| formula | symmetry | theory | colour CIELAB (L*) |
|---|---|---|---|
| Hf3CuZn2 | Cmmm, no. 65 | ML-DFT (r2SCAN) | 78.1 |
| WRh3 | P4/mmm, no. 123 | ML-DFT (r2SCAN) | 85.6 |
| SbSc4Te5 | Immm, no. 71 | ML-r²SCAN+rVV10 | 67.5 |
| Ta9Ga2SiGe6 | P4/mbm | ML-DFT (r2SCAN) | 77.4 |
| TiOs3B8 | P63/mmc, no. 194 | ML-DFT (r2SCAN) | 75.6 |
| LaRh2GaAs | P4/nmm, no. 129 | ML-DFT (r2SCAN) | 74.0 |
| BaCaEu2Al | P4/mmm | ML-DFT (r2SCAN) | 75.2 |
| NiRuO3(OH) | Pm, no. 6 | ML-r²SCAN+U | 61.6 |
| La5Ag2Si2 | Cmce | ML-DFT (r2SCAN) | 76.0 |
| Sc4Ga4Cu3Rh3 | C2/m, no. 12 | ML-DFT (r2SCAN) | 76.2 |
| HfRhMn6 | P4/mmm, no. 123 | ML-DFT (r2SCAN) | 78.5 |
| BaPt6B4 | P-3m1 | ML-DFT (r2SCAN) | 72.5 |
| LaPd6B | R-3m | ML-DFT (r2SCAN) | 77.5 |
| RhSn2 | I4/mcm | ML-DFT (r2SCAN) | 76.7 |
| La3Mg3Pd2Sb | P-62m, no. 189 | ML-DFT (r2SCAN) | 76.9 |
| CaAl2Si2 | P63/mmc | ML-DFT (r2SCAN) | 74.0 |
| Zr2Cr | C2/m | ML-DFT (r2SCAN) | 79.6 |
| Sr2Cu5Si3 | Ibam, no. 72 | ML-DFT (r2SCAN) | 81.6 |
| La3Ge | Pm-3n, no. 223 | ML-DFT (r2SCAN) | 83.2 |
| InZn4Ge3 | P4/mmm, no. 123 | ML-DFT (r2SCAN) | 89.5 |
| YSi2B2IrRh3 | Fmmm, no. 69 | ML-DFT (r2SCAN) | 74.8 |
| CaTiAu2 | P4/mmm, no. 123 | ML-DFT (r2SCAN) | 75.4 |
| Au8Si | I4/mmm | ML-DFT (r2SCAN) | 84.9 |
| Hf2Fe3Zn | P63/mmc, no. 194 | ML-DFT (r2SCAN) | 80.1 |
| Rh2Ni | I41/amd, no. 141 | ML-DFT (r2SCAN) | 90.4 |
| Ca3Zn4Al2 | C2/m | ML-DFT (r2SCAN) | 85.2 |
| Hf3Cr3Ga7Co6Ru3 | P-1 | ML-DFT (r2SCAN) | 78.5 |
| Ba2Pd3ZnSn4 | P-4m2, no. 115 | ML-DFT (r2SCAN) | 79.7 |
| ZnCr8Ga7Ni2Ir14 | P4/mmm, no. 123 | ML-DFT (r2SCAN) | 78.9 |
| RhAl6Si2 | P-62m, no. 189 | ML-DFT (r2SCAN) | 84.3 |
| Tc4Mg5Ni2 | P3m1 | ML-DFT (r2SCAN) | 80.6 |
| RbZr2OTe2 | P4/mmm | ML-DFT (r2SCAN) | 59.9 |